Ba18NbNiBi6Pt5 in R-3m
functional: ML-r²SCAN
room-temperature resistivity: 144 micro-ohm cm

IPdS in P4_2/mmc, no. 131
functional: ML-PBEsol with spin–orbit coupling
room-temperature resistivity: 37.8 micro-ohm cm

ordered LaAgGe0.5Si0.5 in P-6m2, no. 187
functional: ML-GGA-PBEsol
room-temperature resistivity: 78 micro-ohm cm

Tb2PtTi6Si4 in R-3m
functional: ML-r²SCAN
room-temperature resistivity: 73 micro-ohm cm

Fe3Si5Sm2 in P4/mnc, no. 128
functional: ML-r²SCAN
room-temperature resistivity: 104 micro-ohm cm

AsS4Y5 in Immm, no. 71
functional: ML-r²SCAN
room-temperature resistivity: 25.2 micro-ohm cm

Ni2Si2Tc3Ti3Zr2 in P6_3/mmc, no. 194
functional: ML-r²SCAN
room-temperature resistivity: 105 micro-ohm cm

Cu3TiV2 in P6_3/mmc, no. 194
functional: ML-r²SCAN
room-temperature resistivity: 67 micro-ohm cm